compound, space group, theory, WF [eV]
(10-1)-oriented Sc3AsS surface, No. 11, ML-r²SCAN, 3.19